In place of calculations or measurements, all entries below give a machine-learned model's estimate of what the named method would yield. Some random noise has been added.

Evaluating the pair binding energy (neutral defects, positive means attraction) for interstitial Cl next to interstitial Ta in ceria (CeO2) (Fm-3m) with ML-HSE06 gives about 3.2 eV.
The ML-HSE06 prediction for the incremental binding energy (separate cluster and interstitial minus the combined complex, all neutral) of a vacancy with two Sn on neighbouring lattice sites in diamond-cubic Ge (Fd-3m) after capturing the Pt interstitial is 3.30 eV.
Result for a defect pair of P incorporated on the O sublattice and an interstitial Ti atom in cubic yttria, ML-HSE06 level, binding energy (positive if they attract) (between neutral defects): 4.91 eV.
In ML-HSE06, the incremental binding energy (separate cluster and interstitial minus the combined complex, all neutral) associated with the complex formed when a single vanadium interstitial joins a vacancy whose nearest neighbours include three B in Si-I is 3.8 eV.
[ML-HSE06] The pair binding energy (neutral defects, isolated defects minus complex) for Sn_Si–Sc_Ge in zinc blende SiGe (F-43m, cubic, ordered alloy) is 0.46 eV.
Going by ML-HSE06, the binding energy Eb (positive = bound) for neutral defects for the Pd–Br complex (Pd_i–Br_Si) in zinc blende Si0.5Ge0.5 (ordered mixed crystal) should be 1.8 eV.
